formula & symmetry & functional & result \\
\hline
Zn₄Sb₂O₉ & P2₁ & ML-r2SCAN & highest longitudinal piezoelectric charge constant d 3 pC/N \\
La3CoNi & P21/m & ML-r2SCAN & smallest intraband plasma frequency 1.8 eV \\